# Learned estimates of DFT results for known or invented materials

B6H6ZnCl2N4 [P2_1/c] by ML-r2SCAN+rVV10 -> average speed of sound 2.58 km/s